Properties predicted by machine learning for known or invented materials (not first-principles results).

Compound	Space group	Case	Theory	Remark	Result
Ra2OsO5(OH)	Cm	lanthanum on the radium site (La_Ra), in the growth environment that most promotes this defect	ML-r2SCAN with HSE06 band edges	further charges may be stable	formation energy with Fermi level in mid gap 0.1 eV
β-In0.5Ga1.5O3/β-Ga2O3 on β-Al0.25In0.25Ga1.5O3(010)	-	-	an ML model of a dielectric-dependent hybrid + SOC	this method failed a lab check	electron barrier from the first layer into the second 0.4 eV
In(101) contact to ML Bi2Te3	-	-	ML-r2SCAN+rVV10	-	unrelaxed work of separation 0.5 J/m²
junction between In0.3125Ga0.6875As0.5Sb0.5 and GaAs0.5625Sb0.4375, coherently strained to (001)-oriented InP	-	-	ML-HSE06 + SOC	this method failed a lab check	hole barrier from the first layer into the second 0.1 eV
SeTi3O7	C2	-	ML-r²SCAN	-	shear modulus 46 GPa
Li4AmO5	I4	-	ML-r²SCAN	-	hole mass 8 m_e
a-Hf0.58Ta0.35Al0.07O1.75N0.26	-	-	ML-r²SCAN	a learned potential made the glass	static dielectric constant 20
TiSb2/AlGaAs2(001) Schottky contact	-	-	ML-r2SCAN with HSE06 band edges	this method failed a lab check	electron barrier 0.9 eV
SrSi2O5	Cmce	-	ML-HSE	-	formation energy -2.9 eV per atom
MgAl2C2(0001) contacted by HfSi(110)	-	-	ML-r2SCAN+rVV10 with HSE06 band edges	this method failed a lab check	electron barrier 1.6 eV
a-Te62Ge30As8	-	-	ML-HSE	a learned potential made the glass	predicted gap without tail states 1.2 eV
magnesium silicon diphosphide (MgSiP2)	I-42d	(110) slab, from the bulk band edges	ML-HSE	-	ionization energy 5.9 eV
a-Al0.58Si0.42O0.84N0.58	-	-	ML-r²SCAN	a learned potential made the glass	static dielectric constant 8
ScZrAu	Cmcm	-	ML-r²SCAN	-	shear modulus 44 GPa
Mg6IrBi2	P-62m	-	ML-r²SCAN	-	plasma frequency 3.9 eV
amorphous Si50Mg28Sc22 oxynitride with 22% N	-	-	ML-r²SCAN	a learned potential made the glass	formation energy -2.6 eV/atom
a-SiO2/a-HfO2 heterostructure with a ternary oxide interlayer of 50 cation% Ce and 50 cation% Ti	-	-	ML-r²SCAN	a learned potential made the glass; this method failed a lab check; the HfO2 is largely crystalline	threshold shift -0.39 V
NbTi5Ca6	C2/m	-	ML-r²SCAN	-	phonon-limited resistivity at 300 K 109 μΩ cm
Cu6GeWS8	F-43m	-	ML-r²SCAN	-	hole mass 1.2 m_e
Cd2HgSe3	Imm2	nitrogen on the selenium site (N_Se)	ML-HSE	further charges may be stable	transition level above valence band (0/-1) 0.1 eV
amorphous Co62Lu20Hf18 oxide	-	-	ML-r²SCAN	a learned potential made the glass	static dielectric constant 16
Ti2CCl2 contact to ML BiOBr	-	-	ML-r2SCAN+rVV10 with HSE06 band edges	this method failed a lab check	electron barrier -0.1 eV
ZrTi7Si8Pt8	P4/nmm	-	ML-r²SCAN	-	shear modulus 80 GPa
Ca4Hf7TeMo2O24	Cc	-	ML-r²SCAN	without LO-TO splitting	highest zone-center phonon 830 cm⁻¹